# Surrogate-model predictions for materials that may not exist

Formula; Space group; Functional; Remark; Result
ZnBa3O4; R3m; ML-r²SCAN+U; -; formation energy per atom -2.5 eV atom⁻¹
GdSi on AlN(0001); -; ML-r2SCAN; -; γ_int 1.7 J m-2
F-43m YNiBi(110) on Fddd Sc2Te3(001); -; ML-r²SCAN+rVV10; this method failed a lab check; work of separation per unit area 1.2 J m-2
In3AlAc4H24; P1, #1; ML-HSE06; -; predicted band-gap energy 3.5 eV